Rough figures, taken from calculations and perturbed at random.

Density functional theory with approximate r2SCAN+rVV10 with HSE06 band edges puts the valence band offset (MoSi2N4 relative to ZrNI) for a vertical ZrNI/MoSi2N4 heterostructure of monolayers (remark: this method failed a lab check: barrier for holes) at -0.26 eV.
[approximate r2SCAN+rVV10 with HSE06 band edges] The valence band offset (SiC relative to LiAlGe) for the SiC (110) (F-43m)/cubic LiAlGe (110) interface is about -1.78 eV.
Property: migration barrier in all three dimensions; system: boron hopping between interstitial positions in zinc-blende ZnS (F-43m, charge state +3); approximate hybrid DFT (HSE06) value: about 1.40 eV.
Estimated conduction band offset (In0.6875Al0.3125P relative to In0.1875Al0.5625Ga0.25As) for the interface of In0.1875Al0.5625Ga0.25As with Al0.3125In0.6875P on In0.6875Al0.3125P(001) (approximate HSE06 + spin-orbit coupling): about -0.05 eV.
Our approximate DFT (r2SCAN) estimate of the pairing energy (Ga_Ge^-1 + v_Ge^-2 ⇌ (Ga_Ge–v_Ge)^-3, positive = bound) for Ga on Ge's site next to a vacancy of Ge in diamond-cubic Ge (Fd-3m) is 0.3 eV.
The energy for Al-site substitution in the In0.5Al0.5P interior with respect to the main interfacial site obtained with approximate DFT (r2SCAN) for boron incorporated on aluminum, gallium or indium sites at the interface between In0.5Al0.5P and the In0.5Ga0.5P(001) substrate (2D concentration of 1.55×10¹⁴ atoms per cm²) is 0.10 eV.
For carbon hopping between interstitial positions in ordered ferroelectric Hf0.5Zr0.5O2 (Pc, charge state +4), the migration barrier height along [1 0 0] at the approximate DFT (r2SCAN) level of theory is 1.12 eV.
Modelling the gallium-nitrogen pair (Ga_Zr–N_O) in baddeleyite (zirconium oxide) (remark: the host may rearrange around N_O(+3)) with approximate PBE0, one finds that the pairing energy (Ga_Zr^-1 + N_O^+3 ⇌ (Ga_Zr–N_O)^+2, positive = bound) is 2.7 eV.
If you need the charge-state transition level (+1/+2) referenced to the VBM for the gallium-hafnium pair (Ga_Zr–Hf_Zr) in monoclinic zirconium oxide (P2_1/c) (remark: the host may rearrange around Ga_Zr–Hf_Zr(+1); the host may rearrange around Ga_Zr–Hf_Zr(+2)), approximate hybrid DFT (HSE06) gives about 0.36 eV.
Within the approximate PBE0 approximation, the pairing energy (C_O^0 + Ti_Al^+1 ⇌ (C_O–Ti_Al)^+1, positive = bound) for C on O's site next to Ti on Al's site in α-Al2O3 (R-3c) takes the value 0.7 eV.
The table lists the approximate r2SCAN+rVV10 with HSE06 band edges conduction band offset (CaO relative to ScTaO4) for the cubic CaO (100)/monoclinic ScTaO4 (11-1) interface as about 0.56 eV.
For a system consisting of Ge migration by the vacancy mechanism in Ir (Fm-3m, fcc, on Ir's site, paired with a vacancy of Ir), the approximate DFT (r2SCAN) highest saddle-point energy for solute jumps is about 0.11 eV.
For reference, the approximate DFT (r2SCAN) site energy when replacing a host atom in the third silicon atomic layer, with the main interface site taken as zero for Se replacing Ge or Si at the interface between Si0.75Ge0.25 and the Si(110) substrate (2D concentration of 1.19×10¹⁴ atoms per cm²) (remark: the alloy is an ordered stand-in) is about 0.13 eV.
Next is In replacing Ge or Si at the interface between Ge and the Si(001) substrate (2D concentration of 1.69×10¹⁴ atoms per cm²), where approximate DFT (r2SCAN) puts the total energy with the impurity replacing Si in the first atomic layer of Si minus that with it at the main interface site at about 0.13 eV.
The metastable charge-state transition level (-1/0) under the CBM that approximate hybrid DFT (HSE06) assigns to C on N's site next to Zn on Ga's site in wurtzite GaN (P63mc) is about 2.35 eV.
We consider crystalline TaZrC2/Al2O3 (remark: a learned potential made the glass), for which the approximate DFT (r2SCAN) unrelaxed work of separation is about 2.16 J/m2.
The approximate DFT (r2SCAN) functional places the highest saddle-point energy for solute jumps for vacancy-assisted diffusion of substitutional copper on molybdenum sites in bcc molybdenum (Im-3m) at about 0.9 eV.
